According to ML-r²SCAN+rVV10, CdCs2GeTe4 in I-42m has a Young's modulus (Y) of 26 GPa.